Provenance: each value below was estimated by a machine-learned model emulating the named method, and none was calculated or measured. Some random noise has been added.

For an extra Ti atom between lattice sites at the interface of Zr on Ge(111) (remark: an idealized interface), the interfacial dopant segregation energy expected from surrogate DFT (r2SCAN) is about -2.8 eV.
For the AgMg(110)/LaScO3(100) interface with 1.1e15 atoms/cm² of Cl (remark: this method failed a lab check: a work of adhesion's change between two substrates), surrogate r2SCAN+rVV10 gives the work of separation (relaxed, with the impurity staying on whichever surface gives the lower energy) as about 0.7 J/m^2.
Modelling a nearest-neighbor Li_Sc–Ta_Sc pair in C-type scandium(III) oxide with surrogate hybrid DFT (HSE06), one finds that the binding energy (positive if they attract) (between neutral defects) is about 5.5 eV.
Surrogate DFT (r2SCAN) predicts the bulk-to-interface transfer energy (dopant energy at the best interface site minus that in the semiconductor) for a single C atom replacing Si at the interface that Si(001) forms with IrSn (remark: an idealized interface) to be -0.26 eV.
The surrogate DFT (r2SCAN) result for the relaxed separation work (lower of the values for leaving the impurity on the film or on the substrate) of RuAl(110) on W-terminated WC(0001) with S at a dose of 4.8e14 cm^-2 where the two meet (remark: not checked against measurements) is 1.5 J/m^2.
According to surrogate hybrid DFT (HSE06), the binding energy for neutral pair from neutral constituents (energy released on pairing) for the Bi<sub>Ge</sub>–Co<sub>Ge</sub> complex in α-Ge equals 1.4 eV.
Method: surrogate hybrid DFT (HSE06); property: trapping energy (energy released when the neutral cluster binds one more neutral interstitial); structure: a vacancy whose nearest neighbours include four N in diamond cubic Si after capturing a single O interstitial; value: -1.4 eV.
When Sb on Ge's site next to interstitial Li in diamond-cubic Ge (Fd-3m) is treated with surrogate hybrid DFT (HSE06), the binding energy (neutral defects, positive = bound) is 0.3 eV.
The surrogate DFT (r2SCAN) value of the work of adhesion (energy per area to part the interface into relaxed surfaces, leaving the impurity where the energy is lower) for an overlayer of Cd(0001) on B-terminated HfB2(0001) with Mn at an areal density of 13.7 nm^-2 at the buried interface (remark: not checked against measurements) is 2.4 J/m^2.
